Surrogate-model predictions for materials that may not exist (not first-principles results)

We ran ML-r²SCAN+rVV10 on amorphous B62N14Si13H11 at 2.488 g/cm³ (remark: a learned potential made the glass) and found that its formation energy is -0.1 eV/atom.

We ran ML-r²SCAN+rVV10 on amorphous 45.3ZnO–44.2SnO2–10.5Ga2O3 (mol%) (remark: a learned potential made the glass) and found that its formation energy is -1.7 eV/atom.

When amorphous 53BaO–47HfO2 (mol%) is calculated with ML-r²SCAN+rVV10 (remark: a learned potential made the glass), the formation energy is -3.4 eV/atom.

We ran ML-r²SCAN+rVV10 on amorphous 83.6SiO2–10.6CaO–3.2La2O3–2.6K2O (mol%) (remark: a learned potential made the glass) and found that its formation energy is -3.1 eV/atom.

We ran ML-r²SCAN+rVV10 on a-Zn29Te71 (remark: a learned potential made the glass) and found that its formation energy is -0.2 eV/atom.

We ran ML-r²SCAN+rVV10 on amorphous W60Al40 oxide (remark: a learned potential made the glass) and found that its formation energy is -2.5 eV/atom.

When amorphous 40Y2O3–33.9Ta2O5–26.1SiO2 (mol%) is calculated with ML-r²SCAN+rVV10 (remark: a learned potential made the glass), the formation energy is -3.4 eV/atom.

When amorphous 86.4SnO2–6.8Ga2O3–6.8In2O3 (mol%) is calculated with ML-r²SCAN+rVV10 (remark: a learned potential made the glass), the formation energy is -1.8 eV/atom.

We ran ML-r²SCAN+rVV10 on amorphous 29.4Lu2O3–21.8P2O5–16.8Al2O3–31.9HfO2 (mol%) (remark: a learned potential made the glass) and found that its formation energy is -3.3 eV/atom.

When amorphous Sb43Ge12Se45 is calculated with ML-r²SCAN+rVV10 (remark: a learned potential made the glass), the formation energy is -0.1 eV/atom.

When a-Ge6Te94 is calculated with ML-r²SCAN+rVV10 (remark: a learned potential made the glass), the formation energy is 0.1 eV/atom.

When amorphous H46N32Si22 at 2.298 g/cm³ is calculated with ML-r²SCAN+rVV10 (remark: a learned potential made the glass), the formation energy is -0.6 eV/atom.